Machine-learning estimates, not calculations

[surrogate HSE06] diamond cubic Si, Nb_Si–V_Si center (remark: shallow levels aren't counted): transition level above valence band (0/-1) = 0.49 eV
[ML-HSE06] 4H-SiC [#186], Te_C–Li_i center: binding energy (positive if they attract) (Fermi level at the valence band's top) = -0.54 eV
[ML-HSE06] monoclinic HfO2 [#14], Y_Hf–N_i center (remark: shallow levels aren't counted): transition level above valence band (-1/-2) = 2.86 eV
[ML-HSE06] rutile TiO2, In_Ti–Cr_i center: binding energy (positive if they attract) (between neutral defects) = 2.99 eV
[surrogate HSE06] α-quartz SiO2 [#154], Ga_O–H_i center (remark: shallow levels aren't counted): transition level above valence band (+2/+1) = 2.26 eV
[ML-predicted HSE06] hafnium zirconium oxide HfZrO4 [#7], Br_O–Mg_Hf center, compositionally ordered alloy: binding energy (positive if they attract) (between neutral defects) = 5.49 eV
[ML-predicted r²SCAN] monoclinic ZrO2 [#14], cobalt diffusing interstitially, net charge 0: migration barrier = 2.05 eV
[ML-estimated HSE06] wurtzite ZnO [P63mc], Ga on Zn's site next to Hf on Zn's site: binding energy (positive if they attract) (Fermi level at the conduction band's bottom) = -0.87 eV
[surrogate HSE06] ZrSiO4 [#141], Na_Zr–Na_Zr center (remark: shallow levels aren't counted): transition level above valence band (-2/-4) = 2.13 eV
[estimated HSE06] alpha-GaN, C_Ga–F_i center: binding energy (positive if they attract) (C_Ga(+1) + F_i(0) → C_Ga–F_i(+1)) = 1.74 eV
[estimated HSE06] θ-Al2O3, N_O–Cu_i center (remark: shallow levels aren't counted): transition level above valence band (0/-2) = 6.52 eV
[ML-HSE06] cubic BN, Be_B–Cl_N center (remark: shallow levels aren't counted): transition level above valence band (+1/-1) = 5.61 eV